Learned estimates of DFT results.

With ML-DFT (r2SCAN), we obtain for SrPt2Ag3 (space group P21/c) a heat of formation of -0.36 eV per atom.
With ML-hybrid DFT (HSE06), we obtain for monoclinic Pb8Ga8O19 (space group Cm, no. 8) (remark: without LO-TO splitting) a highest Γ-point phonon frequency of 768 cm-1.
Calculations on BaLa2Te4 (space group Pnma) (temperature: 300) with ML-r²SCAN+rVV10 yield an isotope-pure κph at T = 300 K, averaged over directions (BTE, r2SCAN) of 1.09 W/m-K.
With ML-r²SCAN+rVV10, we obtain for Ba2CaWO6 (001) covered by Os (10-10) (remark: this method failed a lab check) a work of separation of 1.91 J/m^2.
With ML-r²SCAN+rVV10, we obtain for PbO (100) covered by ZnTe (111)B (remark: this method failed a lab check) a work of separation of 0.41 J/m^2.
Calculations on tetragonal CaPd4 (space group I4/m, no. 87) with ML-DFT (r2SCAN) yield a shear modulus of 38.9 GPa.
With ML-r²SCAN+rVV10 with HSE06 band edges, we obtain for CdF2 (110) (fluorite structure) covered by Cu (111) a ΦBn of 0.92 eV.
Calculations on monoclinic ordered SnSe0.75S0.25 (space group Pm, no. 6) with ML-DFT (r2SCAN) yield a shear modulus of 17.2 GPa.
With ML-r²SCAN+rVV10 with HSE06 band edges, we obtain for the point defect Se_{Zn} in triclinic Sr2Zn2HgSe5 (space group P-1, no. 2) (under the most favorable growth conditions for the defect) (remark: further charges may be stable) a defect formation energy with EF halfway between the VBM and CBM of 1.27 eV.
With ML-hybrid DFT (HSE06), we obtain for orthorhombic Ho2Pd2O5 (space group Cmcm, no. 63) (remark: 4f levels left out) a predicted energy band gap of 2.36 eV.
With ML-DFT (r2SCAN), we obtain for tetragonal Mg3In6Ga2 (space group I4/mmm, no. 139) a mean linear CTE at 300 K of 21.7 ×10⁻⁶ K⁻¹.
Calculations on InGaP2 (112) [zincblende (110)] covered by Li3NbO4 (100), fit 3 with ML-r²SCAN+rVV10 (remark: this method failed a lab check) yield a work of separation of 0.40 J/m^2.